Estimated by a model fitted to DFT

ML-predicted r²SCAN+rVV10 run on Ni3S2(01-12) on top of Mg(0001) finished: work of separation = 2.08 J/m²